Estimates for ideal, clean interfaces

HgPo (100) (Fm-3m) on VTc (110) (Pm-3m) was studied in ML-r²SCAN+rVV10, where its work of separation equals 2.54 J/m². ThSe2 (101) (Pnma) on InPS4 (100) (I-4) was studied in ML-r²SCAN+rVV10, where its work of separation equals 0.42 J/m².